Estimated by a model fitted to DFT

compound & functional & remark & work of separation (WoS) [J/m2] \\
\hline
Be(0001)/B-terminated VB₂(0001) (aluminium diboride structure) stack & surrogate r2SCAN+rVV10 & this method has passed no lab check, and failed one on pairs that react & 3.27 \\
Hf(0001)/KCl(110) (rock salt structure) stack & surrogate r2SCAN+rVV10 & this method failed a lab check: a work of adhesion's change between two substrates & 0.72 \\